These calculated values have been blurred a little, so none is exact.

Density functional theory with approximate HSE06 puts the binding energy (positive if they attract) (between neutral defects) for V_P–S_P in zinc-blende InP (F-43m, no. 216) (remark: the host may rearrange around S_P–v_P(0)) at about 1.3 eV.
Evaluating the binding energy (positive if they attract) (N_O(0) + Zn_i(+2) → N_O–Zn_i(+2)) for Zn_i–N_O in zincite (ZnO) with approximate HSE06 gives -0.03 eV.
Based on approximate HSE06, the binding energy (positive if they attract) (Sc_Hf(-1) + Ta_Hf(-4) → Sc_Hf–Ta_Hf(-5)) for Sc on Hf's site next to Ta on Hf's site in HfZrO4 (Pc, an ordered alloy) (remark: some electrons of Sc_Hf–Ta_Hf(-5) may be the host's own; some electrons of Ta_Hf(-4) may be the host's own) is estimated at -0.3 eV.
The transition level below conduction band (0/-1) for Sr_Hf–La_Hf in ferroelectric orthorhombic HfO2 (remark: the host may rearrange around La_Hf–Sr_Hf(0)), according to approximate HSE06, is 5.4 eV.
Next is the Y5Si3/N-terminated diamond(110) interface (remark: this method failed its lab check), where approximate r²SCAN with HSE06 band edges puts the hole barrier at 2.41 eV.
Turning to V_Mo-mediated Cr_Mo diffusion in bcc Mo, the approximate r²SCAN activation energy of diffusion amounts to 4.02 eV.
